Estimates for ideal, clean interfaces

{"compound": "Fm-3m TbAs(100) on Pnnm RuP2(010)", "method": "ML-estimated r2SCAN+rVV10", "remark": "this method failed a lab check: work of separation", "work of separation [J m⁻²]": 1.34}
{"compound": "Ba(110) in contact with α-cristobalite-structured SiO₂(111)", "method": "ML-estimated r2SCAN+rVV10", "remark": "this method failed a lab check: a work of adhesion's change between two substrates", "work of separation [J m⁻²]": 1.52}